# Predictions of a model fitted to DFT

BiCu$_{2}$BSe$_{2}$S$_{2}$ (I4/mmm, No. 139), (001) surface plane, from the bulk band edges / ML-r²SCAN / valence band maximum below the vacuum level: 4.84 eV
MgI$_{2}$·H$_{2}$O (Pnma, No. 62), (100) surface plane, from the bulk band edges / ML-r²SCAN+rVV10 / valence band maximum below the vacuum level: 6.37 eV
K$_{3}$ZrO$_{3}$NH$_{2}$ (P$\bar{1}$, No. 2), (010) surface plane, from the bulk band edges / ML-r²SCAN / valence band maximum below the vacuum level: 3.61 eV
BeSiN$_{2}$ (I$\bar{4}$2d, No. 122), (110) surface plane, from the bulk band edges / ML-r²SCAN / valence band maximum below the vacuum level: 7.15 eV
Ba2CdWO6 (P21/c), (010) surface, from the bulk band edges / ML-r²SCAN / valence band maximum below the vacuum level: 6.30 eV
C10H14CdS4O4 (P-1), (001) surface, from the bulk band edges / ML-r²SCAN+rVV10 / valence band maximum below the vacuum level: 5.60 eV
ZnAg$_{2}$SiTe$_{2}$Se$_{2}$ (C2, No. 5), (11$\bar{1}$) surface plane, from the bulk band edges / ML-r²SCAN / valence band maximum below the vacuum level: 5.44 eV
GeAs$_{2}$S$_{5}$ (Pnna, No. 52), (010) surface plane, from the bulk band edges / ML-HSE06 / valence band maximum below the vacuum level: 6.42 eV
Sr2SnGeO6 (I4/m), (310) surface, from the bulk band edges / ML-HSE06 / valence band maximum below the vacuum level: 7.43 eV
InGaSb2 (P-4m2), (112) surface, from the bulk band edges / ML-r²SCAN+rVV10 / valence band maximum below the vacuum level: 4.62 eV
Mn$_{2}$SeS$_{6}$ (C2/m, No. 12), (001) surface plane, from the bulk band edges / ML-r²SCAN+rVV10 / valence band maximum below the vacuum level: 5.75 eV
SnSr$_{2}$O$_{4}$ (Cmce, No. 64), (110) surface plane, from the bulk band edges / ML-HSE06 / valence band maximum below the vacuum level: 6.64 eV
Zn$_{2}$SrP$_{2}$ (P$\bar{3}$m1, No. 164), (10$\bar{1}$1) surface plane, from the bulk band edges / ML-HSE06 / valence band maximum below the vacuum level: 3.92 eV
CsYbO2 (R-3m), (01-18) surface, from the bulk band edges / ML-r²SCAN / valence band maximum below the vacuum level: 2.75 eV
Ti2TeO6 (C2), (001) surface, from the bulk band edges / ML-HSE06 / valence band maximum below the vacuum level: 6.43 eV
Sn$_{3}$In$_{2}$F$_{8}$ (C2/c, No. 15), (111) surface plane, from the bulk band edges / ML-HSE06 / valence band maximum below the vacuum level: 5.66 eV
As (P$\bar{1}$, No. 2), (001) surface plane, from the bulk band edges / ML-r²SCAN+rVV10 / valence band maximum below the vacuum level: 5.02 eV
BaAs$_{2}$O$_{6}$ (C2, No. 5), (160) surface plane, from the bulk band edges / ML-r²SCAN+rVV10 / valence band maximum below the vacuum level: 7.91 eV
O-form P$_{2}$O$_{5}$, (100) surface plane, from the bulk band edges / ML-r²SCAN+rVV10 / valence band maximum below the vacuum level: 10.85 eV
Cs$_{2}$GeO$_{3}$ (C2/m, No. 12), (11$\bar{1}$) surface plane, from the bulk band edges / ML-HSE06 / valence band maximum below the vacuum level: 4.73 eV
CuCrO2 (R-3m), (10-11) surface, from the bulk band edges / ML-HSE06 / valence band maximum below the vacuum level: 4.94 eV
RbScF$_{6}$ (Fm$\bar{3}$m, No. 225), (100) surface plane, from the bulk band edges / ML-r²SCAN+U / valence band maximum below the vacuum level: 9.39 eV
SrRa$_{2}$F$_{6}$ (Immm, No. 71), (001) surface plane, from the bulk band edges / ML-HSE06 / valence band maximum below the vacuum level: 7.78 eV
Be$_{6}$Po$_{3}$Te$_{3}$As$_{4}$S$_{3}$ (Pmc2$_{1}$, No. 26), (210) surface plane, from the bulk band edges / ML-r²SCAN / valence band maximum below the vacuum level: 5.01 eV